# Predictions of a model fitted to DFT for real and hypothetical materials

Within ML-BEEF-vdW, on RPBE's structures, Sm₂O₃(111) (Ia3̄) is found to have an energy of adsorption Ead of hydrogen at the BEEF-vdW level of 0.5 eV. the Pd(111)/HfC(110) interface was studied in ML-r2SCAN+rVV10 (remark: this method failed a lab check), where its work of separation W_sep equals 4.6 J m-2. Zr₆Hf₂N (P3̄m1) was studied in ML-GGA-PBEsol, where its shear elastic modulus equals 52 GPa. Within ML-r²SCAN, Sb3Al on amorphous ZrO2 with 7 O/nm² between them (remark: a learned potential made the glass; this method failed a lab check) is found to have an effective work function (EWF) of 4.3 eV. Within ML-HSE, Co₄Tl₃Sr₅H₃ (I4/mcm) is found to have an estimated band gap of 0.0 eV. the Fe(110)/BaO(001) interface was studied in ML-r2SCAN+rVV10 (remark: this method failed a lab check), where its work of separation W_sep equals 1.1 J m-2. Within ML-r²SCAN, Co₉Zr₂La(101̄4) (R3̄m) is found to have an electron work function of 3.5 eV. a Sr₃Sb/amorphous HfO₂ gate stack was studied in ML-r²SCAN (remark: a learned potential made the glass), where its unrelaxed work of separation equals 2.5 J m-2.